# Machine-learning estimates for real and hypothetical materials (not first-principles results)

Task: estimate the ML model of a learned potential result for glassy 41MgO·28TiO₂·18ZrO₂·13SiO₂.
Answer: volumetric mass density 3.86 g/cc

Task: estimate the ML model of a learned potential result for glassy Si₀.₆₇Al₀.₃₃O₁.₁₁₇N₀.₄₇₉.
Answer: volumetric mass density 2.68 g/cc

Task: estimate the ML model of a learned potential result for glassy 73.4SiO₂·21.5Al₂O₃·5.1Y₂O₃.
Answer: volumetric mass density 2.60 g/cc

Q: What does an ML model of a learned potential give for glassy Ga₁₇Sb₁₁Se₆₁S₁₁?
A: The volumetric mass density is 4.56 g/cc.

Q: What does an ML model of a learned potential give for glassy As₁₇Se₇₂S₁₁?
A: The volumetric mass density is 3.93 g/cc.

Task: estimate the ML model of a learned potential result for glassy Ge₅Si₂₁Se₄₆S₂₈.
Answer: volumetric mass density 2.75 g/cc

Task: estimate the ML model of a learned potential result for glassy Ga₁₃As₃₁S₅₆.
Answer: volumetric mass density 3.23 g/cc

Task: estimate the ML model of a learned potential result for glassy Si₀.₄₆Ta₀.₄La₀.₁₄O₁.₆₅₇N₀.₃₁₆.
Answer: volumetric mass density 5.20 g/cc

Q: What does an ML model of a learned potential give for amorphous As58Ga2Te23S17?
A: The volumetric mass density is 4.58 g/cc.

Q: What does an ML model of a learned potential give for amorphous Si93Sc7 oxide?
A: The volumetric mass density is 2.24 g/cc.

Task: estimate the ML model of a learned potential result for glassy 36.2Y₂O₃·42.5SiO₂·21.3Al₂O₃.
Answer: volumetric mass density 3.92 g/cc

Q: What does an ML model of a learned potential give for amorphous Si87Ta13 oxynitride with 29% N?
A: The volumetric mass density is 3.28 g/cc.